Learned estimates of DFT results (not simulated directly).

* monolayer α-In2Se3 (tetrahedral In down) on TiTe2: ML-r2SCAN+rVV10 with HSE06 band edges (remark: this method failed a lab check) Schottky barrier height for electrons 1.00 eV
* ScRuGe (scandium ruthenium germanide) (Pnma), neutral ruthenium vacancy, μ_Ru at the Ru-rich limit: ML-r2SCAN energy of formation 1.14 eV
* LaSc0.75Y0.25O3/SrTiO3 on SrTiO3(001): an ML model of a dielectric-dependent hybrid + spin-orbit coupling (remark: this method failed a lab check) ΔEc (SrTiO3 relative to LaSc0.75Y0.25O3) -2.74 eV
* NaAsO3NH3 (P63), nitrogen-on-oxygen antisite: ML-DD-RSH-CAM (remark: further charges may be stable) acceptor ionization energy (-1/0) 4.38 eV